1. MnSiGeCO7 [P-1]: ML-DFT-HSE06 predicted VBM–CBM gap 4.97 eV
2. LiPbZr2F11 [C2/m]: ML-GW (G0W0 from r2SCAN) predicted VBM–CBM gap 9.09 eV
3. Mg2Mn4Cr6Ga3Sn [Cm]: ML-DFT-HSE06 predicted VBM–CBM gap 0.00 eV
4. Ta5Te4 [I4/m]: ML-DFT-HSE06 predicted VBM–CBM gap 0.00 eV
5. ordered Cr2Te0.5SeS1.5 [R3m]: ML-GW (G0W0 from r2SCAN) predicted VBM–CBM gap 0.63 eV
6. C38Li30N2O2 [P-1]: ML-DFT-HSE06 predicted VBM–CBM gap 2.19 eV
7. TcCoIn [I4mm]: ML-DFT-HSE06 predicted VBM–CBM gap 0.00 eV
8. K6TaNb5O18 [Pmm2]: ML-DFT-HSE06 predicted VBM–CBM gap 3.15 eV
9. Mn7TlP7H7Cl9 [C2/m]: ML-DFT-HSE06 predicted VBM–CBM gap 2.33 eV
10. scandium niobate (ScNbO4) [Pnna]: ML-GW (G0W0 from r2SCAN) predicted VBM–CBM gap 5.50 eV
11. LiAlC [F-43m]: ML-DFT-HSE06 predicted VBM–CBM gap 1.64 eV
12. AgZnP [Imma]: ML-DFT-HSE06 predicted VBM–CBM gap 0.21 eV
13. MgV2SiO8 [I-42d]: ML-DFT-HSE06 predicted VBM–CBM gap 4.51 eV
14. CsK2PaF8 [C2/c]: ML-DFT-HSE06 predicted VBM–CBM gap 6.56 eV
15. La2Ni4AuAs3 [P-4m2]: ML-DFT-HSE06 predicted VBM–CBM gap 0.00 eV
16. ordered Cs0.5Na0.5GaI4 [R-3]: ML-DFT-HSE06 predicted VBM–CBM gap 3.74 eV